Estimates, from a fitted model

For each compound: ML-estimated lattice constant c [angstroms]; ML-estimated temperature of fusion [kelvins]; ML-estimated highest zone-centre phonon frequency [meV]
YH₄N₂ (I4₁/amd) 9.1 872 427
ordered Zr₁.₅Ti₀.₅Au (P4mm) 10.0 1622 30.5
Gd2Ir2Sn (P4/mbm) 4.30 1832 25.6
Ca₀.₀₉Mn₀.₉₁Ga₂S₄ (I4̄) 10.3 1400 45.6
PbAu2F2 (P4/mbm) 6.5 814 38.2
CuVF₆ (R3̄) 11.5 762 82.0
Na₂Pt₃SiO₉ (P3̄c1) 8.9 1309 96.0
Na₂Mo₃I₈ (R3̄m) 22.2 705 30.5
BaEuCoO₄ (I4/mmm) 10.9 1733 80.2
NaSmO₂ (I4₁/amd) 11.6 2166 56.2
EuP₁.₀₅Fe₂As₀.₉₅ (I4/mmm) 11.4 1455 45.3
CsF₆I (R3̄) 9.4 506 69.6
V₂P₀.₈₆S₀.₁₄C (P6₃/mmc) 11.7 2287 84.3
Re₀.₉Os₀.₁ (P6₃/mmc) 4.95 3248 21.3
LaFSi₃ (I4mm) 11.5 1355 55.5
NiSiO3 (R-3) 13.5 1861 107
Rb₂NaCrCl₆ (R3̄m) 18.2 936 39.9
Al₂Cr(PO₄)₃ (P6₃/m) 11.5 1493 156
LaAl₂S₂ (I4/mmm) 15.2 1615 49.2
Mg₀.₁₄₅STeTi (P3̄m1) 9.1 1343 46.7
BaCo₀.₈Ni₀.₂S₂ (P4/nmm) 9.2 1495 46.4
NaMgCrCl6 (P42/mnm) 15.2 876 46.0
Tl₀.₆₈Ag₀.₂₁K₀.₀₉GaTe₂ (I4̄2d) 9.9 862 28.4
Pb0.3Bi0.7 (P63/mmc) 7.9 517 11.0